La2In2AlGe in P63mc, (11-28) surface | ML-r2SCAN meta-GGA | surface energy σ: 0.9 J/m^2
orthorhombic zirconium arsenide (Zr₂As₇) in Pmm2, no. 25 | ML-r2SCAN+rVV10 | intraband plasma frequency: 3.2 eV
Re (10-10) (P6₃/mmc) deposited on AgBr (100) (Fm-3m) | ML-r2SCAN+rVV10 with HSE06 band edges (remark: this method failed a lab check) | electron injection barrier: 0.9 eV
amorphous Si₂₂As₅₀Se₂₃S₅ | ML-r2SCAN+D3 (remark: a learned potential made the glass) | formation energy E_f: -0.1 eV/atom
monolayer GaS on Co(0001) | ML-r2SCAN+rVV10 | unrelaxed work of adhesion: 0.9 J/m^2
LiF (001) with a Cu₃Au (111) overlayer | ML-r2SCAN+rVV10 with HSE06 band edges | electron injection barrier: 6.4 eV
CsNbPt6 in R-3, (10-10) surface | an ML model of the study of adsorption in HSE06 (starting from r2SCAN+rVV10's structures) | CO adsorption energy (HSE06): -2.0 eV
monoclinic Ca₃GeSe₃S in P2₁, no. 4 | ML-HSE06 hybrid DFT | high-frequency dielectric constant ε_∞: 6.8
amorphous 33TiO₂·29.5CaO·13.6La₂O₃·23.9HfO₂ | ML-r2SCAN+rVV10 (remark: a learned potential made the glass) | Young modulus: 97 GPa
monoclinic strontium magnesium gallium arsenide (Sr₂MgGa₂As₄) in C2/m, no. 12, evaluated at temperature T = 300 K | ML-r2SCAN+rVV10 | phonon thermal conductivity of the isotopically pure crystal: 1.5 W m⁻¹ K⁻¹
β-AlScO₃–β-(Al₀.₂₅Ga₀.₇₅)₂O₃ heterointerface (substrate: β-Ga₂O₃(010)) | an ML model of a dielectric-dependent hybrid with spin–orbit coupling (remark: this method failed a lab check) | conduction band offset ΔE_c (positive if lower in β-AlScO₃): -1.3 eV
amorphous Zr₅₆Si₄₄ | ML-r2SCAN meta-GGA (remark: a learned potential made the glass) | density: 5.6 g cm⁻³